{"compound": "Pm-3m BaSnO3 (110)/R-3m KYS2 (0001)", "method": "ML-r2SCAN+rVV10", "interface dipole [eV]": 2.57}
{"compound": "Ga2GeO5", "space_group": "Cmcm", "method": "ML-r2SCAN", "estimated band-gap deformation potential dE_g/d ln V [eV]": -9.41}
{"compound": "GeS4Tl4", "space_group": "Cc", "method": "ML-r2SCAN+rVV10 shifted to the HSE06 gap", "birefringence value (Δn) at λ = 589 nm": 0.142}
{"compound": "Al8Au3GePt8", "space_group": "P4/mbm", "method": "ML-r2SCAN", "bare Drude plasma energy [eV]": 4.96}
{"compound": "BaMoO4Sr", "space_group": "I4mm", "system": "at T = 300 K", "method": "ML-r2SCAN+U", "κ_lat [W/(m K)]": 3.9}
{"compound": "Au4CuPdSc2", "space_group": "Amm2", "method": "ML-r2SCAN", "interband part of Im ε(ω) at a photon energy of 1.5 eV": 16.8}
{"compound": "Fe2NbPd9", "space_group": "I4/mmm", "method": "ML-r2SCAN", "Young's modulus of elasticity [GPa]": 202}
{"compound": "Al3InZn", "space_group": "I4mm", "method": "ML-r2SCAN", "reflectance (λ = 633 nm) [%]": 82.9}
{"compound": "Ag2AlSe4Zn", "space_group": "I-4", "method": "ML-r2SCAN+rVV10", "mean sound velocity vm [km s⁻¹]": 1.59}
{"compound": "Cl4KRbTl2", "space_group": "P2/m", "method": "ML-r2SCAN with spin–orbit coupling", "spin splitting of the valence band [meV]": 0.00}
{"compound": "Mn2PaRb3S6", "space_group": "C2/m", "method": "ML-HSE06", "estimated band gap including spin-orbit coupling [eV]": 2.67}
{"compound": "Fm-3m CaF2(111) on R-3m BaGeF6(01-12)", "method": "ML-r2SCAN+rVV10 with HSE06 band edges", "CBO (CaF2 relative to BaGeF6) [eV]": 1.61}
{"compound": "C8H24La2O20P4", "space_group": "P-1", "method": "ML-r2SCAN+rVV10", "estimated band-gap deformation potential dE_g/d ln V [eV]": -0.66}
{"compound": "ordered Ti0.5Hf0.5Ru", "space_group": "P4/mmm", "method": "ML-r2SCAN", "reflectance (λ = 450 nm) [%]": 55.7}
{"compound": "Cu2GeLa2O2Te", "space_group": "P4mm", "method": "ML-r2SCAN with spin–orbit coupling", "valence-band spin-splitting strength αv [eV Å]": 0.1129}
{"compound": "CaCeO8P2", "space_group": "C2", "method": "ML-r2SCAN+U and HSE06", "reflectance R (hν < Eg)": 0.093}
{"compound": "K (110)/rock salt-structured KBr (110) interface", "method": "ML-r2SCAN+rVV10", "remark": "this method failed a lab check", "min(W_sep, 2γ_metal) [J/m2]": 0.189}
{"compound": "CrCs4Mo2N2O15", "space_group": "C2", "method": "ML-r2SCAN+U", "Debye temperature TD [K]": 198}
{"compound": "SrAgScSe3", "space_group": "P21/m", "method": "ML-r2SCAN", "polaronic binding energy of a conduction electron [meV]": 41}
{"compound": "LaPd2Sn", "space_group": "Fm-3m", "system": "(331) facet", "method": "ML-r2SCAN", "half the trace of the surface stress tensor (tensile positive) [N/m]": 1.99}
{"compound": "GeO24P6Si2Sr3", "space_group": "P1", "method": "ML-r2SCAN with spin–orbit coupling", "conduction band spin-splitting energy [meV]": 0.0}
{"compound": "AgMnO6Ti", "space_group": "P-31c", "method": "ML-r2SCAN", "longitudinal sound velocity [km s⁻¹]": 5.86}
{"compound": "B4BaSe7", "space_group": "I4_122", "method": "ML-HSE06", "estimated smallest same-k valence-to-conduction gap with SOC [eV]": 2.92}
{"compound": "Na2PbS2", "space_group": "C2/c", "method": "ML-r2SCAN with spin–orbit coupling", "conduction band spin-splitting energy [meV]": 0.0}
{"compound": "TiPdZn6", "space_group": "P4/mmm", "method": "ML-r2SCAN", "interband part of Im ε(ω) at a photon energy of 0.5 eV": 41.6}
{"compound": "RuTb3Y3", "space_group": "C2/m", "method": "ML-r2SCAN", "B/G ratio": 2.09}
{"compound": "Ir10Pt2Sc3Zn5", "space_group": "P4/mmm", "method": "ML-r2SCAN", "elastic tensor component C11 [GPa]": 356}
{"compound": "B2CePt3", "space_group": "P6/mmm", "method": "ML-r2SCAN", "volume dependence of the magnetic moment, ∂ln m/∂ln V": 0.71}
{"compound": "KNa2Ni2O4", "space_group": "P2_1/c", "system": "(010) facet, from the bulk band edges", "method": "ML-r2SCAN+U", "electron affinity χ [eV]": 2.36}
{"compound": "Ag2MgZn2", "space_group": "C2/c", "method": "ML-r2SCAN", "solar absorptance αs (opaque) [%]": 22.3}
{"compound": "P-3m1 ZrS2(0001) on P63mc BeO(10-10)", "method": "ML-r2SCAN+rVV10", "interface dipole [eV]": -0.11}
{"compound": "AgIn6Sn2", "space_group": "P3_1", "method": "ML-r2SCAN", "cohesive energy (E_coh) [eV per atom]": 2.59}